Surrogate-model predictions

crystal & symmetry & system & method & migration barrier [eV] \\
\hline
SiC & F-43m & N migration by the vacancy mechanism, 3C, on Si's site, paired with a vacancy of Si, charge 0 & estimated r2SCAN meta-GGA & 6.2 \\